BiIr2O7 (space group Aea2, no. 41) by ML-r2SCAN+rVV10 -> E$_f$ -0.9 eV/atom
hexagonal GeIrTi (space group P$\bar{6}$2m), pair of Ir_Ti and Ti_Ir antisite defects, charge: 0 by ML-r2SCAN meta-GGA -> antisite pair formation energy (nearby sites) 1.6 eV
monoclinic Cs$_3$Hg$_2$NbSe$_6$ (space group C2/c) by ML-r2SCAN+rVV10 -> estimated energy band gap 1.6 eV
amorphous W$_{21.3}$Ti$_5$O$_{73.8}$ by ML-r2SCAN meta-GGA (remark: a learned potential made the glass) -> static dielectric constant 13